| Formula | Space group | Method | Remark | Result |
|---|---|---|---|---|
| Sc3TiC | Pm-3m | ML-r2SCAN | - | formation energy per atom -0.26 eV/atom |
| Ag2Sn2RhSe9 | C2/m | ML-r²SCAN+rVV10 | - | shear modulus 16.5 GPa |
| RbBeInF6 | P2_1/m | ML-r2SCAN | - | formation energy per atom -3.16 eV/atom |
| BaZnO2(10-10) (P3_121) deposited on HfZrO4(101) (P-1) [baddeleyite (-101)], fit 3 | - | ML-r²SCAN+rVV10 with HSE06 band edges | - | valence band offset of BaZnO2 with respect to HfZrO4 0.49 eV |
| hafnium germanate | P2_1/c | ML-r2SCAN | - | total (electronic + ionic) dielectric constant 21.8 |
| La2Al3Ga3O12 (001) | P-42m | ML-r2SCAN | - | specific surface energy 1.45 J/m^2 |
| SrLa2WO7 | P2_1/c | ML-r2SCAN | - | bulk modulus 115 GPa |
| PbClF(001) (P4/nmm) on Ga2O3(0001) (R-3c) | - | ML-r²SCAN+rVV10 | this method failed a lab check | work of separation (WoS) 0.60 J/m^2 |
| Cu6GeSi | P4/mmm | ML-PBEsol | - | bulk modulus 160 GPa |
| La10Y20Zr15Sb3 | Cmcm | ML-r2SCAN | - | bulk modulus 48.9 GPa |
| crystalline W3ZrC4/a-Al2O3 interface, with 2 O/nm² at the interface | - | ML-r2SCAN | a learned potential made the glass; this method failed a lab check | metal gate effective work function 4.93 eV |
| In0.58Zn0.25Sn0.13Ge0.04O1.46 glass | - | ML-r2SCAN | a learned potential made the glass | static k value 15.3 |